Machine-learning estimates for materials that may not exist (not calculations):

hexagonal Hf3RbK3F20 (P6_3/m) was studied in ML-r2SCAN, where its effective mass (holes) equals 19.4 m₀.